Ga4Bi3Te in No. 121 by ML-HSE06 => estimated band gap 0.00 eV
non-crystalline 63.9HfO2·19Al2O3·8.8Sc2O3·8.2Ta2O5 by ML-r2SCAN+rVV10 (remark: a learned potential made the glass) => formation energy -3.52 eV/atom
Y2W2O9 in No. 2, calculated at 300 K by ML-r2SCAN => isotopically pure lattice thermal conductivity 2.76 W/(m K)
Ti3Si4Ni2PdRh6 in No. 164 by ML-r2SCAN => plasma frequency 2.49 eV
c-BN(001) with a Ca2N overlayer by ML-r2SCAN with HSE06 band edges (remark: this method failed a lab check) => electron barrier 2.95 eV
Cs6K3RbAu2Se3 in No. 166 by ML-r2SCAN+rVV10 => bulk modulus 12.1 GPa
NiW on amorphous ZrO2 by ML-r2SCAN (remark: a learned potential made the glass; this method failed a lab check) => effective work function 4.20 eV
PdLu/a-HfO2 interface by ML-r2SCAN (remark: a learned potential made the glass; this method failed a lab check) => effective work function 3.45 eV